Calculated results with some random noise added

crystal; system; theory; remark; result
monoclinic HfO2; Ca at a site normally held by Hf adjacent to In on the Hf sublattice; approximate HSE06; "the host may rearrange around Ca_Hf–In_Hf(-1); the host may rearrange around Ca_Hf(0)"; binding energy (positive if they attract) (Ca_Hf(0) + In_Hf(-1) → Ca_Hf–In_Hf(-1)) 0.79 eV
α-quartz SiO2; Al on Si's site next to Sn on Si's site; approximate HSE06; some electrons of Al_Si–Sn_Si(-2) may be the host's own; fixed-charge binding energy (q = -2) -1.06 eV
wurtzite AlN; Sc_Al substitution next to silicon in place of one aluminum atom; approximate HSE06; -; charge-conserving binding energy for Sc_Al(0) + Si_Al(+1) → Sc_Al–Si_Al(+1) 0.1 eV
zinc-blende CdTe; substitutional Cl on the Te sublattice paired with In replacing a Cd atom; approximate HSE06; -; binding energy for E_F pinned at the valence band's top -0.45 eV